Au8Nb3Ta (P1, no. 1) by ML-r2SCAN meta-GGA → ħω_p 3.8 eV
SnAlMn4Ta2Zr8 (Cm, no. 8) by ML-r2SCAN meta-GGA → ħω_p 1.7 eV
LiNi2Sn (Fm-3m) by ML-r2SCAN meta-GGA → ħω_p 6.6 eV
PtTiGa2 (R-3m, no. 166) by ML-r2SCAN meta-GGA → ħω_p 3.8 eV
Pt8Mg2Sb (P4/mmm, no. 123) by ML-r2SCAN, from the Fermi surface → average plasma frequency ω_p 4.2 eV
Ca10C3Sb4 (I4/mmm, no. 139) by ML-r2SCAN meta-GGA → ħω_p 1.8 eV
Zr5Zn10In8Ga5Rh12 (P4/mmm) by ML-r2SCAN meta-GGA → ħω_p 2.9 eV
ScAgSn2 (P4/mmm) by ML-r2SCAN meta-GGA → ħω_p 5.8 eV
Pd9Mn2Mo (P4/mmm, no. 123) by ML-r2SCAN meta-GGA → ħω_p 3.2 eV
ScAg (Cm, no. 8) by ML-r2SCAN meta-GGA → ħω_p 2.9 eV
Au7Ag21Li24 (I-4c2, no. 120) by ML-r2SCAN meta-GGA → unscreened plasma frequency ω_p from the r²SCAN functional 4.9 eV
SnLa4PTe2 (P2/m, no. 10) by ML-r2SCAN+rVV10 → ħω_p 2.9 eV